Predictions of a model fitted to DFT (not simulated directly).

a film of xenon (111) on bismuth telluride (0001) was studied in ML-r²SCAN+rVV10, where its dipole-induced potential shift at the interface equals -0.13 eV.
Within ML-r²SCAN+U, LaCoInO5 (Pnma) is found to have a maximum magnetic moment on an individual atom of 2.07 μB.
An In_Cd center in ordered Cd0.75Zn0.25Se (P-43m, No. 215) (defect formation energy minimized over growth conditions) was studied in ML-r²SCAN+rVV10 with HSE06 band edges (remark: further charges may be stable), where its formation energy at the VBM for charge state +1 equals -1.29 eV.
Within ML-r²SCAN+U, NiCoSb4O12 (C2/c, No. 15) (T = 300 K) is found to have a C_v-weighted anharmonic phonon linewidth as % of frequency of 0.96.